Surrogate-model predictions

Compound	Method	Remark	Ideal work of separation [J/m²]
Fd-3m HfMo2(111) grown on P-3m1 TiS2(0001)	ML-r2SCAN+rVV10	this method failed a lab check: work of separation	3
interface between Zr(0001) and TaN(10−11) (ε-TaN structure)	ML-r2SCAN+rVV10	this method has passed no lab check, and failed one on pairs that react	4.38
Fm-3m AcH2(111) grown on Pa-3 PdAs2(111)	ML-r2SCAN+rVV10	-	2.7
P6_3/mmc Ti3Al(0001) grown on Pmmn Cu3Sn(100)	ML-r2SCAN+rVV10	-	3.55
Im-3m Li(100) grown on Pca2_1 HfO2(100)	ML-r2SCAN+rVV10	this method failed a lab check: work of separation	1.47
P-31c Ti6O(10-10) grown on R-3c Al2O3(01-12)	ML-r2SCAN+rVV10	this method failed a lab check: work of separation	3.06
Fm-3m ZrC(100) grown on P6_3/mmc CuS(0001)	ML-r2SCAN+rVV10	-	1.96
Fd-3m Bi2Ru2O7(111) grown on Pm-3n V3Sb(111)	ML-r2SCAN+rVV10	-	4.52
P6_3/mmc Zr(0001) grown on I4/mcm Ta5Si3(211)	ML-r2SCAN+rVV10	-	3.97
interface between Au(001) and ZrO2(101) (tetragonal zirconia structure)	ML-r2SCAN+rVV10	this method failed a lab check: a work of adhesion's change between two substrates	0.73
Pm-3m NdCd(100) grown on Fm-3m NaF(100)	ML-r2SCAN+rVV10	this method failed a lab check: work of separation	0.41
C2/m Ni3Sn4(001) grown on Pnnm CrB4(101)	ML-r2SCAN+rVV10	-	2.47
Cmc2_1 Sr2Nb2O7(010) grown on F-43m SiGe(110)	ML-r2SCAN+rVV10	-	1.22
Pm-3m RuAl(110) grown on Fm-3m Pt(100)	ML-r2SCAN+rVV10	-	4.71
Ibam SiSe2(110) grown on I-42d ZnGeAs2(100)	ML-r2SCAN+rVV10	-	0.24
P2_1/m ZrTe3(10-1) grown on P4_2/mnm RuIn3(101)	ML-r2SCAN+rVV10	this method failed a lab check: work of separation	1.28
I4/mmm SrGa4(101) grown on P6_3/mmc Sm(0001)	ML-r2SCAN+rVV10	-	2.24
interface between CoAl(110) and ZrN(001) (rock salt structure)	ML-r2SCAN+rVV10	this method has passed no lab check, and failed one on pairs that react	2.75
Pbam Pb3O4(100) grown on Fm-3m SrO(100)	ML-r2SCAN+rVV10	-	0.78
P6_3/mmc Sr(0001) grown on P6_3mc CuI(0001)B	ML-r2SCAN+rVV10	this method failed a lab check: work of separation	1.13
Fd-3m TiW(110) [bcc (110)] on Cmcm NiB(010)	ML-r2SCAN+rVV10	-	4.37
I4/mcm Fe2B(001) grown on P4/nmm WO3(001)	ML-r2SCAN+rVV10	this method failed a lab check: work of separation	1.35
I4/mmm SrGa4(103) grown on P6_3/mmc BN(0001)	ML-r2SCAN+rVV10	this method failed a lab check: work of separation	0.27
P6/mmm ZrB2(0001) on I-42d CuInS2(101)	ML-r2SCAN+rVV10	this method failed a lab check: work of separation	3.33